Estimated by a model fitted to DFT

cubic LiGa(110)/cubic SrMg(110) interface by estimated r2SCAN+rVV10 => work of separation 1.4 J/m²
cubic PaIr3(110)/monoclinic TaSe3(001) interface by estimated r2SCAN+rVV10 => work of separation 2.33 J/m²